Surrogate-model predictions

Task: estimate the ML-r2SCAN+rVV10 result for MoB₂(011̄2) covered by Ni(001) (remark: this method has passed no lab check, and failed one on pairs that react).
Answer: interface separation energy 4.28 J m⁻²

Task: estimate the ML-r2SCAN+rVV10 result for HfW₂(100) on a BaAu₂P₄(001) substrate (remark: this method failed a lab check: work of separation).
Answer: work of separation per unit area 4.36 J m⁻²

Task: estimate the ML-r2SCAN+rVV10 result for LiCl(001) covered by Zr(0001) (remark: this method failed a lab check: a work of adhesion's change between two substrates).
Answer: interface separation energy 0.52 J m⁻²

Task: estimate the ML-r2SCAN+rVV10 result for Pm-3m CoGa(110) on I4/mmm Cs2HgO2(110) (remark: this method failed a lab check: work of separation).
Answer: work of separation per unit area 0.6 J m⁻²

Q: What does ML-r2SCAN+rVV10 give for Pnma MoO3(100) on R-3c LaAlO3(01-12)?
A: The work of separation per unit area is 0.64 J m⁻².

Task: estimate the ML-r2SCAN+rVV10 result for P-3m1 Ta2C(0001) on I41/a CaWO4(101) (remark: this method failed a lab check: work of separation).
Answer: work of separation per unit area 1.14 J m⁻²

Q: What does ML-r2SCAN+rVV10 give for Al(110) on a SrRuO₃(010) substrate?
A: The work of separation per unit area is 3.56 J m⁻².

Q: What does ML-r2SCAN+rVV10 give for ScGe(010) on a HfGe₂(021) substrate?
A: The work of separation per unit area is 1.84 J m⁻².

Task: estimate the ML-r2SCAN+rVV10 result for TiAl₃(101) on an InAs(110) substrate (remark: this method failed a lab check: work of separation).
Answer: work of separation per unit area 1.97 J m⁻²

Q: What does ML-r2SCAN+rVV10 give for LaBO₃(100) on a Bi₂SiO₅(110) substrate?
A: The work of separation per unit area is 1.05 J m⁻².

Q: What does ML-r2SCAN+rVV10 give for Cmcm ZrSi2(010) on C2/m As2Te3(100) (remark: this method failed a lab check: work of separation)?
A: The work of separation per unit area is 2.19 J m⁻².

Task: estimate the ML-r2SCAN+rVV10 result for P6/mmm YCu5(10-10) on P4/mmm PdHg(111).
Answer: work of separation per unit area 3.01 J m⁻²

Task: estimate the ML-r2SCAN+rVV10 result for RhSi(100) on a Co₂AlSi₂(0001) substrate.
Answer: work of separation per unit area 2.75 J m⁻²

Task: estimate the ML-r2SCAN+rVV10 result for Hf(0001) on PtSi(011) (MnP structure) (remark: this method has passed no lab check, and failed one on pairs that react).
Answer: interface separation energy 3.8 J m⁻²

Task: estimate the ML-r2SCAN+rVV10 result for B-terminated ZrB₂(0001) covered by Nb(110) (remark: this method has passed no lab check, and failed one on pairs that react).
Answer: interface separation energy 6.99 J m⁻²

Task: estimate the ML-r2SCAN+rVV10 result for Co-terminated CoSi(111) covered by Ti(0001) (remark: this method has passed no lab check, and failed one on pairs that react).
Answer: interface separation energy 4.57 J m⁻²